Estimates for ideal, clean interfaces

- orthorhombic Ag2BaSnS4 (100) on top of orthorhombic Sr2PdO3 (001): ML-predicted r2SCAN+rVV10 work of separation 0.4 J m⁻²